Formula; Theory; Interface energy [J/m²]
V₂H in contact with 3C-SiC(001); ML-r2SCAN; 1.46
TiRu in contact with InP(110); ML-r2SCAN; 0.76
PdCoO₂ in contact with SiGe(001); ML-r2SCAN; -3.92
LaSe in contact with AlP(001); ML-r2SCAN; 0.65